Rough figures, taken from calculations and perturbed at random.

Within the approximate hybrid DFT (HSE06) approximation, the transition level above valence band (+2/+1) for an oxygen vacancy (V<sub>O</sub>) in rutile (TiO<sub>2</sub>) (remark: sensitive to the host's soft mode) takes the value 3.00 eV.
Based on approximate DFT (r2SCAN), the migration barrier (within the (0 0 1) plane) for helium hopping between interstitial positions in ordered zincblende InGaAs<sub>2</sub> (P-4m2, neutral) is estimated at 0.64 eV.
Going by approximate r2SCAN (VASP, relaxed, spin orbit: False), the segregation energy from the bulk for In for Si in plane 3 (site 3, with 4 Si as neighbours) at a contact of amorphous Ni0.50Si0.50 on Si, sample 3 should be -0.32 eV.
Approximate DFT (r2SCAN) upper bound on the migration barrier (in all three dimensions) for helium hopping between interstitial positions in rhombohedral YOF (R-3m, neutral): 1.66 eV.
Question: For the IrRh/amorphous HfO<sub>2</sub> interface (remark: a learned potential made the glass), what is the unrelaxed work of separation in approximate DFT (r2SCAN)? Answer: about 1.9 J/m².
Approximate hybrid DFT (HSE06) predicts the partition energy (inside Ge less inside Si) for aluminum substituted for germanium or silicon at the interface of Ge grown on Si(110) (1.59×10¹⁴ atoms/cm²) to be -0.56 eV.
